cubic HoAs (100)/orthorhombic CaSnO3 (010) by ML-r2SCAN+rVV10 (remark: this method failed a lab check) => work per unit area to separate the interface into two free surfaces 2.0 J/m2
amorphous C57Ca16Si14Ta13 oxide by ML-r2SCAN+rVV10 (remark: a learned potential made the glass) => E 51 GPa
Sn3GeTe4 (R3m, rhombohedral), point defect Co_{i} by an ML model of the study of a defect (r2SCAN+rVV10, against HSE06's band edges) (remark: further charges may be stable) => mid-gap defect formation energy in the most favourable chemical-potential limit 1.8 eV
a-Hf0.59Al0.3Ga0.07Zr0.04O1.815 by ML-r2SCAN+rVV10 (remark: a learned potential made the glass) => energy of formation from the elements -3.5 eV atom⁻¹
Na2ZnH4 (Pnma) by ML-HSE => estimated band gap 5.1 eV
a-Nb0.53Sn0.47O2.265 by ML-r2SCAN+rVV10 (remark: a learned potential made the glass) => mass per unit volume 5.3 g/cm³
GeSe monolayer in contact with Co (0001) by ML-r2SCAN+rVV10 => unrelaxed work of separation W_sep 2.5 J/m2
Zn2Hf3Ta2O13 (P-1, triclinic), (01-1) surface by ML-r²SCAN => ionization potential (IP) 7.2 eV
Mn5P5I3 (R32, rhombohedral) by ML-r2SCAN+rVV10 => estimated band gap 0.0 eV
orthorhombic K2S3 (110)/orthorhombic AgCu2PS4 (110) by ML-r2SCAN+rVV10 (remark: this method failed a lab check) => work per unit area to separate the interface into two free surfaces 0.4 J/m2
Ba4AlTaO8 (Cmmm, orthorhombic) by ML-r²SCAN => ε(0) 21
Ba2NiO3 (P-3m1, trigonal), point defect Ni_{Ba}, growth conditions most conducive to defect formation by ML-r2SCAN with HSE06 band edges (remark: further charges may be stable) => formation energy with the Fermi level at midgap 1.9 eV
W (110) on lithium niobate-type LiTaO3 (10−10) by ML-r2SCAN+rVV10 with HSE06 band edges => n-type Schottky barrier height 1.0 eV
crystalline Y3WC4 electrode on Al2O3 by ML-r²SCAN (remark: a learned potential made the glass) => unrelaxed work of separation 3.2 J/m2
rhombohedral Mo3Te4 (10-11)/cubic LiCl (100) contact by ML-r2SCAN+rVV10 with HSE06 band edges (remark: this method failed a lab check) => n-type Schottky barrier height 4.5 eV
In0.875Ga0.125P/In0.5Ga0.5As0.1875P0.8125 on Si0.25Ge0.75(001) by ML-HSE06+SOC (remark: this method failed a lab check) => band offset VBM(In0.875Ga0.125P) − VBM(In0.5Ga0.5As0.1875P0.8125) 0.0 eV
Ga6CoAu (Pm-3, cubic), (111) surface by ML-r²SCAN => vacuum work function 4.3 eV
WNiB2 (Pnma, orthorhombic) by ML-r²SCAN => B_0 319 GPa
SrMgSiHg2Te6 (Pm, monoclinic) by ML-HSE => estimated band gap 1.3 eV
Cu3NbTe2Se2 (Cmm2, orthorhombic) by ML-HSE => optical permittivity ε_opt 7.4
P63/mmc WB2(0001) on Ia-3 Gd2O3(110) by ML-r2SCAN+rVV10 with HSE06 band edges (remark: this method failed a lab check; 4f levels left out) => n-type Schottky barrier height 1.5 eV
a-LaAlOxNy (La:Al = 54:46, O:N = 56:44) by ML-r2SCAN with HSE06's shift (remark: a learned potential made the glass; this method failed a lab check) => estimated optical gap E_opt from Tauc extrapolation 3.3 eV
a-SiAlOxNy (Si:Al = 73:27, O:N = 40:60) by ML-r2SCAN with HSE06's shift (remark: a learned potential made the glass; this method failed a lab check) => estimated optical gap E_opt from Tauc extrapolation 5.0 eV
Hg2CdZnS4 (I-42m, tetragonal), point defect Cr_{Zn} by ML-HSE (remark: further charges may be stable) => (0/+1) level relative to the valence band maximum 0.9 eV
Sc5TaIr6 (Immm, orthorhombic) by ML-r²SCAN => heat of formation -1.0 eV atom⁻¹
a-Ga0.56La0.29Ta0.15O1.65 by ML-HSE (remark: a learned potential made the glass) => estimated band gap E_g including band-tail states 4.8 eV
LaMg5Ni2 (Immm, orthorhombic) by ML-r²SCAN => intraband plasma frequency 4.6 eV
NiCo5Se8 (F-43m) by ML-r²SCAN => shear modulus of elasticity 41 GPa
tetragonal Ni3P (110)/cubic Rb2Se (111) contact by ML-r2SCAN+rVV10 with HSE06 band edges (remark: this method failed a lab check) => n-type Schottky barrier height 0.9 eV
Si3Sr (R-3m, rhombohedral) by ML-r2SCAN+rVV10 => B_0 62 GPa
Mg3Te2Se (Cc, monoclinic), point defect Ni_{Mg}, growth conditions most conducive to defect formation by ML-r2SCAN+rVV10 with HSE06 band edges (remark: further charges may be stable) => formation energy with the Fermi level at midgap 1.0 eV
BeCN2 (I-42d, tetragonal), point defect Ag_{i}, growth conditions most conducive to defect formation by ML-r2SCAN with HSE06 band edges (remark: further charges may be stable) => formation energy with the Fermi level at midgap 4.9 eV